Machine-learning estimates, not calculations

We ran ML-r²SCAN+rVV10 on orthorhombic Hf3AlN(021) grown on tetragonal Sr2Nb5O9(001) and found that its W_sep is 2.25 J/m2.
We ran ML-r²SCAN+rVV10 on the Os(0001)/Zr-terminated aluminium diboride-type ZrB2(0001) interface (remark: this method has passed no lab check, and failed one on pairs that react) and found that its W_sep is 5.55 J/m2.
When rhombohedral RbTbSe2(0001) grown on tetragonal AuI(001) is calculated with ML-r²SCAN+rVV10, the W_sep is 0.25 J/m2.
When antifluorite Ir2P(111) grown on hexagonal Hf5Ge3(0001) is calculated with ML-r²SCAN+rVV10, the W_sep is 4.4 J/m2.